1. amorphous Nb61Al39 oxide: ML-r2SCAN+rVV10 (remark: a learned potential made the glass) formation energy -2.96 eV atom⁻¹
2. a-Si0.08As0.08S0.84: an ML model of a learned potential density (d) 2.05 g/cm^3
3. Hf3Au4Sn4 (I-42m), Hf monovacancy: ML-DFT-HSE06 (remark: further charges may be stable) transition level ε(+1/0) measured from the VBM 0.11 eV
4. tetragonal Mo2N(100)/hexagonal Mg(10-10) junction: ML-r2SCAN+rVV10 (remark: this method failed a lab check) ideal work of separation (W_sep) 2.24 J/m2
5. K(110)/CrB-structured TaB(111) stack: ML-r2SCAN+rVV10 (remark: this method failed a lab check) separation work 1.08 J/m2
6. cubic InSb(110)/tetragonal Ba4Sb2O(001) junction, fit 2: ML-r2SCAN+rVV10 (remark: this method failed a lab check) ideal work of separation (W_sep) 0.46 J/m2
7. TiCr2/CdTe(110) interface: ML-r2SCAN with HSE06 band edges (remark: this method failed a lab check) barrier height ΦBn -0.05 eV
8. In2VO5 (Pna2_1): ML-r2SCAN+U incompressibility 178 GPa